Task: estimate the ML-HSE06 with spin–orbit coupling result for a Ge₀.₂₁₈₇₅Si₀.₇₈₁₂₅/Ge₀.₅Si₀.₅ heterostructure, strained to GaAs (001) (remark: this method failed a lab check).
Answer: conduction band discontinuity ΔE_c (positive if higher in Si₀.₅Ge₀.₅) 0.3 eV

Task: estimate the ML-r²SCAN result for a-Sn₅Sb₂₁Te₈Se₆₆ (at.%) (remark: a learned potential made the glass).
Answer: dielectric constant κ (static) 22

Q: What does ML-r²SCAN give for cubic AlSn₄CuSe₈ (F-43m)?
A: The unscreened plasma frequency is 2.4 eV.

Task: estimate the ML-r²SCAN result for tetragonal Cu₅Fe₁₆AlP₃ (P4/mmm).
Answer: unscreened plasma frequency 3.5 eV